The numbers that follow are not calculations or measurements: all are machine-learned estimates of what the specified method would give. Some random noise has been added.

According to ML-estimated HSE06, the pair stabilization energy (energy saved by combining two neutral defects into a neutral complex) for the nearest-neighbour pair of a single Be atom replacing Ge and the Mn_i defect in SiGe, ordered as zinc blende (the real alloy is random) equals 2.2 eV.
For a system consisting of substitutional Zr on the Ge site immediately neighbouring one Ru atom in place of a host Si atom in SiGe, ordered as zinc blende (the real alloy is random), the ML-estimated HSE06 pair binding energy (energy of the isolated neutral defects minus that of the neutral pair) is about 1.4 eV.
We report the ML-estimated HSE06 complex binding energy (sum of the two neutral formation energies minus that of the neutral pair) for SiGe (F-43m) with Au substituting for Ge sitting right next to one vanadium atom in an interstitial position as 1.9 eV.
The ML-estimated HSE06 number for the neutral-pair binding energy (positive when the pair is more stable than its separate neutral parts) of a single Pt interstitial adjacent to a single Al interstitial in silicon is 0.81 eV.
[ML-estimated HSE06] The interstitial trapping energy (energy before capture minus energy after, neutral charge states throughout) for one H atom in an interstitial position bound to the dopant-decorated vacancy BeV in germanium is about 1.9 eV.
The table lists the ML-estimated HSE06 interstitial binding energy (relative to the existing neutral cluster and a distant neutral interstitial, positive if bound) for the complex formed when interstitial Cr joins the vacancy-centred BiV cluster in Si (Fd-3m) as 2.29 eV.
In the case of B at an interstitial site and a single Mn atom replacing Ge in adjacent positions in the SiGe (F-43m) lattice, the neutral binding energy (referenced to the two isolated neutral defects, positive if pairing is favoured) from ML-estimated HSE06 is about 3.9 eV.
For a defect pair in SiGe, ordered as zinc blende (the real alloy is random) with Mn on the Ge sublattice next to one Au atom in an interstitial position (remark: all defects neutral), the pairwise binding energy at the ML-estimated HSE06 level of theory is 1.6 eV.
ML-estimated HSE06 puts the association energy (energy released on pairing, with all species neutral) for the nearest-neighbour pair of F occupying one Ge site and a single Sn atom replacing Ge in SiGe, ordered as zinc blende (the real alloy is random) at 0.61 eV.
Our ML-estimated HSE06 estimate of the interstitial trapping energy for the complex formed when a single Na interstitial joins a vacancy with four Zn on neighbouring lattice sites in Ge (remark: all defects neutral) is about 2.2 eV.
Next is the Sr_Ge substitutional defect in the first coordination shell of a single F atom replacing Si in SiGe (F-43m), where ML-estimated HSE06 puts the pair binding energy (neutral charge states, negative if unbound) at 3.6 eV.
[ML-estimated HSE06] The interstitial-to-cluster binding energy for the defect in silicon made by adding Al at an interstitial site to the vacancy-centred GeV cluster (remark: all defects neutral) is about 6.05 eV.
The ML-estimated HSE06 result for the pair stabilization energy (energy saved by combining two neutral defects into a neutral complex) of Bi at a site normally held by Ge paired with a single Ga atom replacing Ge at nearest-neighbour distance in SiGe, ordered as zinc blende (the real alloy is random) is 1.2 eV.
For the Si2AsV cluster in germanium, the ML-estimated HSE06 total neutral-cluster binding energy is 1.5 eV.
We consider Ca at a site normally held by Ge next to the Hf_Si substitutional defect in SiGe, ordered as zinc blende (the real alloy is random), for which the ML-estimated HSE06 association energy (energy released on pairing, with all species neutral) is 2.42 eV.
Property: defect binding energy (pair and separate parts all uncharged, positive means bound); system: a complex of a vacant lattice site and Ba at a site normally held by Ge at nearest-neighbour separation in germanium; ML-estimated HSE06 value: about 2.74 eV.
